Neural-network predictions for real and hypothetical materials (not calculations):

Task: estimate the ML-DFT (r2SCAN) result for monoclinic Na2DyReO6 (No. 14).
Answer: electronic permittivity by r2SCAN 4.75

Task: estimate the ML-DFT (r2SCAN) result for orthorhombic Ba2Sn (No. 62).
Answer: electronic permittivity by r2SCAN 16.1

Q: What does ML-DFT (r2SCAN) give for monoclinic CsGaBr4 (No. 14)?
A: The electronic permittivity by r2SCAN is 2.91.

Task: estimate the ML-r2SCANh result for monoclinic HgZnGe2As3P (No. 4).
Answer: electronic permittivity 13.3

Q: What does ML-hybrid DFT (HSE06) give for orthorhombic Ca27Mn4SnO32 (No. 65)?
A: The electronic permittivity is 3.56.

Task: estimate the ML-r2SCAN and r2SCAN+rVV10 result for orthorhombic NaInCl4 (No. 52).
Answer: electronic permittivity 2.73

Q: What does ML-hybrid DFT (HSE06) give for monoclinic Li4MgCrCl8 (No. 12)?
A: The electronic permittivity is 2.85.

Q: What does ML-r2SCAN and HSE06 give for La4N2S3 (Pnnm)?
A: The electronic permittivity is 5.89.